ML estimates for possibly hypothetical materials.

## SrCa3S4 (Cmmm)
ML-r2SCAN+SOC results
spin splitting of the conduction band: 0 meV